Learned estimates of DFT results for possibly hypothetical materials.

When hexagonal Mg₂LaSn [No. 194] is calculated with ML-r2SCAN, the shear elastic modulus is 29 GPa.

We ran ML-r²SCAN+rVV10 with HSE06 band edges on MgO(100) on top of Y₂SiO₅(201̄) and found that its valence-band edge of the film above that of the substrate is 0.7 eV.

We ran ML-r²SCAN+U on orthorhombic Mg₄CuB₆O₁₈ [No. 35] (T = 300 K) and found that its isotopically pure κph is 8 W m⁻¹ K⁻¹.

When La2CuSb4 [P-4m2] is calculated with ML-r2SCAN, the free-carrier plasma frequency is 4.6 eV.

When orthorhombic KVO₂(SO₄) [No. 19] is calculated with ML-r2SCAN (remark: without LO-TO splitting), the highest phonon wavenumber at q = 0 (without LO–TO splitting) is 1276 cm^-1.

When hexagonal yttrium(III) selenite [No. 176] is calculated with ML-r2SCAN, the optical dielectric constant calculated with r2SCAN is 2.9.

We ran ML-r2SCAN on the (201) surface of orthorhombic yttrium disulfide [No. 62] and found that its VBM depth below vacuum is 5.1 eV.

When rhombohedral Mn₃FePd₃PbF₂₃ [No. 146] is calculated with ML-r2SCAN, the incompressibility is 29 GPa.

We ran ML-r2SCAN on Ba2MgO2I2 [I4/mmm] and found that its estimated VBM–CBM gap is 3.4 eV.

We ran ML-r²SCAN+rVV10 on the (10-13) surface of AlSe [P63/mmc] (from the bulk band edges) and found that its VBM depth below vacuum is 5.4 eV.

We ran ML-HSE06 on the point defect Cl_O in rhombohedral Be₂(BO₃)Br [No. 167] (remark: further charges may be stable) and found that its (+/0) level relative to the valence band maximum is 4.3 eV.

We ran ML-r²SCAN with HSE06's shift on melt-quenched amorphous germanium-antimony-selenium (51 at.% Ge, 14 at.% Sb and 35 at.% Se) (remark: a learned potential made the glass; this method failed a lab check) and found that its estimated band gap energy by the Tauc method is 0.5 eV.